Machine-learning estimates, not calculations

[ML-r²SCAN+rVV10] P4/nmm CaHCl(001) on Fm-3m MgO(100): ideal work of separation = 0.3 J/m2
[ML-r²SCAN+rVV10] Pnma Co2Si(100) on P3221 SiO2(10-11) (remark: this method failed a lab check: work of separation): ideal work of separation = 2.2 J/m2
[ML-r²SCAN+rVV10] MgO(100)/LaP(100) interface: ideal work of separation = 0.6 J/m2
[ML-r²SCAN+rVV10] Nd(0001)/Sr2NI(10-14) interface (remark: this method failed a lab check: work of separation): ideal work of separation = 0.9 J/m2
[ML-r²SCAN+rVV10] NiSi2(110)/ScPd3(111) interface: ideal work of separation = 3.4 J/m2
[ML-r²SCAN+rVV10] LuIr2(110)/Cs(110) interface: ideal work of separation = 1.2 J/m2
[ML-r²SCAN+rVV10] Zr2Si(101)/SrGa4(103) interface: ideal work of separation = 2.3 J/m2
[ML-r²SCAN+rVV10] ZrIr3(100)/SnO2(100) interface (remark: this method failed a lab check: work of separation): ideal work of separation = 3 J/m2
[ML-r²SCAN+rVV10] Li(110)/ScTaO4(010) interface (remark: this method failed a lab check: work of separation): ideal work of separation = 1.2 J/m2
[ML-r²SCAN+rVV10] Co(0001) on Al-ended AlB2(0001) (aluminium diboride structure) (remark: this method has passed no lab check, and failed one on pairs that react): ideal work of separation = 4.4 J/m2
[ML-r²SCAN+rVV10] rock salt-type SrO(001) covered by TiAl(101) (remark: this method failed a lab check: a work of adhesion's change between two substrates): ideal work of separation = 1.1 J/m2
[ML-r²SCAN+rVV10] Pm-3m FeRh(111) on P42/mnm IrO2(100): ideal work of separation = 4.1 J/m2
[ML-r²SCAN+rVV10] Pm-3m CoAl(110) on C2/m Al2O3(100) (remark: this method failed a lab check: work of separation): ideal work of separation = 0.5 J/m2
[ML-r²SCAN+rVV10] Pm-3m TiRu(110) on P42/mnm MgH2(101) (remark: this method failed a lab check: work of separation): ideal work of separation = 2.5 J/m2
[ML-r²SCAN+rVV10] YMg(111)/LaTe(100) interface: ideal work of separation = 1.2 J/m2
[ML-r²SCAN+rVV10] ZrSe3(001)/YScO3(100) interface: ideal work of separation = 0.5 J/m2